# ML estimates for possibly hypothetical materials (not simulated directly)

ZrGe2/ZnO (0001) by ML-r²SCAN -> areal energy density of the interface -2.63 J/m²
PtSi/ZnTe (110) by ML-r²SCAN -> areal energy density of the interface 0.87 J/m²
Nb2Se3 on Si(001), with segregated Se by ML-r²SCAN -> areal energy density of the interface 0.84 J/m²
Hf2Pd/BeTe (001) by ML-r²SCAN -> areal energy density of the interface 0.61 J/m²
TaNi3/Ga2AsSb (001) by ML-r²SCAN -> areal energy density of the interface 0.92 J/m²
Mg3La/InAs (110) by ML-r²SCAN -> areal energy density of the interface -1.30 J/m²
NiSi2/InP (001) by ML-r²SCAN -> areal energy density of the interface 0.82 J/m²
YIr2 on Si(110), with segregated Ga by ML-r²SCAN -> areal energy density of the interface -0.07 J/m²
TaB2/Si (110), with S segregated at the interface by ML-r²SCAN -> areal energy density of the interface 0.85 J/m²
Re3B on AlAs(001) by ML-r²SCAN -> areal energy density of the interface 2.02 J/m²
Gd3Si5 on Ge(001) by ML-r²SCAN -> areal energy density of the interface 0.09 J/m²
MgAu/AlP (001) by ML-r²SCAN -> areal energy density of the interface 0.85 J/m²
CuTe/Si (110), with Te segregated at the interface by ML-r²SCAN -> areal energy density of the interface 0.65 J/m²
ZrW2/AlGaSb2 (001) by ML-r²SCAN -> areal energy density of the interface 0.56 J/m²
LaRu2/diamond (111) by ML-r²SCAN -> areal energy density of the interface 2.78 J/m²
Pd2Ge/InGaP2 (110) by ML-r²SCAN -> areal energy density of the interface 0.74 J/m²
IrSi on α-Ga2O3(0001) by ML-r²SCAN -> areal energy density of the interface 0.73 J/m²
ScH2/Ge (001) by ML-r²SCAN -> areal energy density of the interface 0.58 J/m²
Pt3Sn on InAlP2(110) by ML-r²SCAN -> areal energy density of the interface -0.03 J/m²
Ti5Te4/H-terminated diamond (001) by ML-r²SCAN -> areal energy density of the interface 0.68 J/m²
TaAl3/diamond (111) by ML-r²SCAN -> areal energy density of the interface 3.26 J/m²
AuSn/Si (111) by ML-r²SCAN -> areal energy density of the interface 0.60 J/m²
Er5Si3 on InAlAs2(110) by ML-r²SCAN -> areal energy density of the interface -0.66 J/m²
ZrCr2 on c-BN(110) by ML-r²SCAN -> areal energy density of the interface 2.87 J/m²
Ni5Ga3/SiGe (001) by ML-r²SCAN -> areal energy density of the interface 0.60 J/m²
YPt2 on ZnSe(110) by ML-r²SCAN -> areal energy density of the interface 0.09 J/m²
TaV2 on CdTe(001) by ML-r²SCAN -> areal energy density of the interface 0.60 J/m²
Cr on 3C-SiC(001) by ML-r²SCAN -> areal energy density of the interface 2.36 J/m²
ScH2/ZnO (0001) by ML-r²SCAN -> areal energy density of the interface -5.14 J/m²
ScNi2Ga/InAs (001) by ML-r²SCAN -> areal energy density of the interface 0.01 J/m²
Pt3Sn/AlP (110) by ML-r²SCAN -> areal energy density of the interface -0.02 J/m²
Sc2Sb/Ge (110) by ML-r²SCAN -> areal energy density of the interface -0.38 J/m²